At the ML-r2SCAN with HSE06 band edges level, interstitial Sr in Al2Sr3O6 (I4/mmm, #139) (in the growth environment that most promotes this defect) (remark: further charges may be stable) shows a formation energy for EF in the middle of the band gap of 3.1 eV.
According to ML-HSE06 + SOC, the In0.125Al0.6875Ga0.1875N–Al0.875Ga0.125N heterointerface on a (0001) GaN substrate (remark: this method failed a lab check) has a valence band step from Al0.875Ga0.125N to In0.125Al0.6875Ga0.1875N of 0.1 eV.
According to ML-r2SCAN+rVV10, C2/m HgCdO2(010) on R3m Sb2TeSe2(0001) (remark: this method failed a lab check) has a work of separation (WoS) of 0.4 J m⁻².
According to ML-r2SCAN+rVV10 with HSE06 band edges, LiH(100) (Fm-3m) on top of CuInSe2(101) (I-42d) has a valence band step from CuInSe2 to LiH of -0.5 eV.
At the ML-r2SCAN+rVV10 level, Y5Si3(10-10) (P63/mcm) grown on Ru2B3(10-12) (P63/mmc) (remark: this method failed a lab check) shows a work of separation (WoS) of 3.8 J m⁻².
At the ML-r²SCAN level, a neutral S vacancy in Ca6Al2S9 (C2/c) (S-rich) shows a defect formation enthalpy ΔHf of 4.3 eV.
At the ML-r²SCAN level, the (100) surface of SbYGa4 (F-43m) shows a vacuum work function of 4.1 eV.
At the ML-r2SCAN+rVV10 with HSE06 band edges level, the Ti(10-10)/1L-MoTe2 contact (remark: this method failed a lab check) shows an electron barrier height of 0.8 eV.
According to ML-r2SCAN with HSE06 band edges, a N-on-Te substitution in SrGeTeO6 (P312, #149) (remark: further charges may be stable) has a (0/-1) acceptor level above the valence band of 2.5 eV.
At the ML-r2SCAN+rVV10 level, Sr3Po2F2 (R-3m, #166) shows an estimated band-gap energy of 2.2 eV.
According to ML-r2SCAN+rVV10, a CuZn(110)/KCl(001) stack (remark: this method failed a lab check) has an interfacial cleavage energy of 0.3 J m⁻².
According to ML-r2SCAN+rVV10 with HSE06 band edges, Ag2SiO3(001) (P212121) on top of XeF2(110) (I4/mmm) has a valence band step from XeF2 to Ag2SiO3 of 1.7 eV.